A machine-learned model estimated all of the following values to approximate the stated functional; they are not calculations or measurements. Some random noise has been added.

In this work, the binding energy (neutral pair relative to its separate neutral parts, positive if bound) for the nearest-neighbour configuration of Ge at a site normally held by Si and Ba substituting for Si in SiC (F-43m) at the surrogate HSE06 level is 0.4 eV.
Question: For an added Co atom on top of the layer as a nearest neighbour of an added Hf atom on top of the layer in monolayer MoSe2, what is the pairing energy (isolated neutral defects minus neutral pair, positive if bound) in surrogate HSE06? Answer: about 2.32 eV.
With exchange and correlation described by surrogate HSE06, the binding energy (neutral pair relative to its separate neutral parts, positive if bound) for an interstitial Au atom and the N interstitial on neighbouring sites in zircon, ZrSiO4 is about 1.3 eV.
Here the pair binding strength (energy by which the neutral pair lies below its separate neutral constituents) for one Ag atom in place of a host Zn atom in the first coordination shell of Te occupying one S site in ZnS is given by surrogate HSE06 as 0.91 eV.
In the case of one Al atom in place of a host Mo atom and Br substituting for Se on neighbouring sites in monolayer MoSe2, the complex binding energy (sum of the two neutral formation energies minus that of the neutral pair) from surrogate HSE06 is about 2.1 eV.
For the binding energy (neutral pair relative to its separate neutral parts, positive if bound) of In2O3 (Ia-3) containing one Fe atom in place of a host In atom and As substituting for In as nearest neighbours, surrogate HSE06 yields 0.3 eV.
With the surrogate HSE06 functional, the binding energy (cost of moving the two defects far apart, all species neutral) for a complex of an extra Pt atom between lattice sites and the C_O substitutional defect at nearest-neighbour separation in rutile TiO2 works out to 2.90 eV.
The surrogate HSE06 data give the pair binding energy (energy of the isolated neutral defects minus that of the neutral pair) for a defect pair in monolayer MoS2 with an extra Au atom on the monolayer next to the Ru_Mo substitutional defect as 0.8 eV.
The predicted binding energy (separated minus paired, all defects neutral) for the nearest-neighbour configuration of a vacant Y site and Au at an interstitial site in bixbyite Y2O3, using surrogate HSE06, is 6.0 eV.
In this work, the pair binding strength (energy by which the neutral pair lies below its separate neutral constituents) for C on the W sublattice next to one Zn atom adsorbed on the sheet in monolayer WSe2 at the surrogate HSE06 level is 3.4 eV.
[surrogate HSE06] The neutral binding energy (referenced to the two isolated neutral defects, positive if pairing is favoured) for Ge on the Ti sublattice with Cu occupying one Ti site as its nearest neighbour in TiO2 (P42/mnm) is 0.10 eV.
In the case of the nearest-neighbour pair of a single Zr atom replacing B and interstitial Au in cubic BN, the complex binding energy (sum of the two neutral formation energies minus that of the neutral pair) from surrogate HSE06 is 4.1 eV.
For Sn on the Al sublattice adjacent to the Zr_i defect in Al2O3 (R-3c), the surrogate HSE06 pair dissociation energy (energy needed to split the neutral pair into isolated neutral defects) is 1.67 eV.
